# Approximate values from a learned model (not simulated directly)

We ran ML-HSE06 on the (01-11) surface of Mg2Al2Se5 (P-3m1) (from the bulk band edges) and found that its ionization potential (IP) is 5.68 eV. We ran ML-r²SCAN on a (210)-oriented Pb2AgAsO6 surface (Fm-3m) (from the bulk band edges) and found that its ionization potential (IP) is 5.30 eV. We ran ML-r²SCAN on a (101)-oriented Cu2Zn3(AsO4)4 surface (P1) (from the bulk band edges) and found that its ionization potential (IP) is 7.58 eV. When the (012) surface of copper fluoride (CuF4) (P2_1/c) (from the bulk band edges) is calculated with ML-HSE06, the ionization potential (IP) is 11.01 eV.